Compound	Space group	Case	Theory	Remark	Result
ZnInAlO4	Pmmm	-	ML-DFT-r2SCAN	-	me* 0.29 mₑ
double perovskite NbInCa2O6	-	Cr replacing Nb (Cr_Nb)	ML-r2SCAN with HSE06 band edges	further charges may be stable	trap level Et − Ev (0/-) 2.14 eV
β-Al1.25In0.5Ga0.25O3/β-Al1.5In0.25Ga0.25O3 heterojunction, pseudomorphic on β-Ga2O3(010)	-	-	an ML model of a dielectric-dependent hybrid + SOC	this method failed a lab check	valence band discontinuity ΔEv (positive if higher in β-Al1.25In0.5Ga0.25O3) 0.04 eV
Ag2ScInO4	P-3m1	F on O's site	ML-DFT-HSE06	further charges may be stable	trap level Et − Ev (+/0) 2.12 eV
NaSbO3/SrSn0.75Ti0.25O3 on Sr0.5Ca0.5HfO3(001)	-	-	an ML model of a dielectric-dependent hybrid + SOC	this method failed a lab check	valence band discontinuity ΔEv (positive if higher in NaSbO3) -0.15 eV
KNdS2O8	#2	(121) face, from the bulk band edges	ML-DFT-HSE06	4f levels left out	ionization potential (IP) 8.90 eV
SiO2 covered by AuSb	-	-	ML-DFT-r2SCAN	a learned potential made the glass; this method failed a lab check	WF_eff 4.34 eV
amorphous Ge38As20Te24S18	-	-	ML-DFT-r2SCAN	a learned potential made the glass	static dielectric constant 19.9
Ni5Zn3Mg7O15	#1	-	ML-DFT-r2SCAN	without LO-TO splitting	ω_max(Γ) 590 cm-1
LaRh2Ge2	I4/mmm	Ge migration by the interstitial mechanism, path: the easiest	ML-r2SCAN on a learned potential's paths	-	diffusion barrier 0.46 eV
P-3m1 TiS2(0001) on F-43m TiCoSb(110)	-	-	ML-r2SCAN+rVV10 with HSE06 band edges	-	valence band discontinuity ΔEv (positive if higher in TiS2) 0.49 eV
YIn0.25Sc0.75O3/SrTiO3 heterojunction, pseudomorphic on KTaO3(001)	-	-	an ML model of a dielectric-dependent hybrid + SOC	this method failed a lab check	valence band discontinuity ΔEv (positive if higher in YSc0.75In0.25O3) -0.39 eV
AlIn3As4	#215	Ni replacing In (Ni_In)	ML-DD-RSH-CAM	further charges may be stable	trap level Et − Ev (+/0) 0.01 eV
WMg3N4	#31	Mg vacancy (Va_Mg) diffusion, ion charge: 2, path: the easiest	ML-HSE06 on a learned potential's paths	-	diffusion barrier 1.24 eV
Pt3B	#12	(20-1) face	ML-DFT-r2SCAN	-	surface formation energy 1.54 J/m2
CrPdNb10Te16	Pm	-	ML-DFT-r2SCAN	-	bulk modulus B 50.0 GPa
ZnGa2TeO7	C2/c	-	ML-PBEsol+U	-	ε(0) 12.8
Sn2NiCr7Mn2O18	#148	(21-31) face	ML-r2SCAN+U	-	ionization potential (IP) 5.12 eV
C2/m Ta2Te3(20-1)/C2/c LaNbO4(22-1) stack	-	-	ML-r2SCAN+rVV10 with HSE06 band edges	this method failed a lab check	electron Schottky barrier 2.44 eV
I4/mmm WSi2(110)/Pnna GeAsSe(001) stack	-	-	ML-r2SCAN+rVV10 with HSE06 band edges	this method failed a lab check	electron Schottky barrier 0.92 eV
ML WSe2/IrTe2 interface	-	-	ML-r2SCAN+rVV10	-	unrelaxed interfacial cleavage energy 0.32 J/m2
AlB2	#191	-	an ML model of the bands' velocities (r2SCAN, with PBEsol's spin-orbit correction)	-	plasma energy ħω_p (r2SCAN) 9.17 eV
a-Ta0.26Ge0.22Se0.21S0.31	-	-	ML-r2SCAN+rVV10	a learned potential made the glass	density ρ 6.57 g/cm3
Cr4Be3Ge	#123	-	ML-DFT-r2SCAN	-	Drude plasma energy ħΩ_p 3.30 eV
MgLi8	#148	(4-3-11) face	ML-r2SCAN+rVV10	-	surface formation energy 0.55 J/m2
amorphous Al58Hf34Ta8 oxide	-	-	ML-DFT-r2SCAN	a learned potential made the glass	static dielectric constant 13.1
Sr3Ac	#71	(110) face	ML-r2SCAN+rVV10	-	E_vac − EF 2.66 eV
Ta4Ti2MnFe3Si9	P4mm	Ti and Ta on each other's sites, charge: 0	ML-DFT-r2SCAN	-	formation energy of a close antisite pair -0.13 eV
P-3m1 NiTe2(0001) on a P-3m1 Pd3P2S8(0001) substrate	-	-	ML-r2SCAN+rVV10	this method failed a lab check	work of separation W_sep 0.17 J/m2
AlGaO3	R3c	neutral O vacancy, O-rich	ML-DFT-r2SCAN	-	formation energy E_f 5.94 eV
Pd9SnSc2	#123	-	ML-DFT-r2SCAN	-	modulus of elasticity in shear 63 GPa
delafossite-structured PdCoO2(01−12) covered by CuAu(101)	-	-	ML-r2SCAN+rVV10	this method failed a lab check	work of separation W_sep 1.74 J/m2